compound	space group	system	functional	E_mig [eV]
Tl3GdI6	C2	I migration by the interstitial mechanism, charge: -1, path: the easiest	ML-HSE06 on a learned potential's paths	0.31
Rb₂BaSr₆CdSb₁₁	#164	Sb diffusion via vacancies, ion charge: -3, path: the easiest	ML-r2SCAN+rVV10 on a learned potential's paths	0.90
GeSiP₂	#160	Ge diffusion via vacancies, ion charge: 3, path: the easiest	ML-r2SCAN+rVV10 on a learned potential's paths	1.07
Mg₂ZrO₄	#91	Mg interstitial migration, ion charge: 2, path: the easiest	ML-r2SCAN on a learned potential's paths	0.64
NiCo4S8	F-43m	Ni migration by the vacancy mechanism, path: the easiest	ML-r2SCAN on a learned potential's paths	1.55
MgSiN2	Pna21	Mg migration by the interstitial mechanism, charge: 2, path: the easiest	ML-HSE06 on a learned potential's paths	0.48
Sc₄AsTeSe₂	#10	Te diffusion via vacancies, path: the easiest	ML-r2SCAN+rVV10 on a learned potential's paths	2.05
Li₂NpSnSe₄	#10	Se interstitial migration, path: the easiest	ML-r2SCAN+rVV10 on a learned potential's paths	0.37
GeTa₂O₆	#62	O diffusion via vacancies, ion charge: -2, path: the easiest	ML-HSE06 on a learned potential's paths	0.95
La₆Al₂Si₅O₂₁F₂	#4	La diffusion via vacancies, ion charge: 3, path: the easiest	ML-HSE06 on a learned potential's paths	2.70
Ba₂Ta₂TeO₁₀	#61	Ba interstitial migration, ion charge: 2, path: the easiest	ML-HSE06 on a learned potential's paths	1.47
NdNiSnH	Pnma	H migration by the vacancy mechanism, path: the easiest	ML-r2SCAN on a learned potential's paths	1.04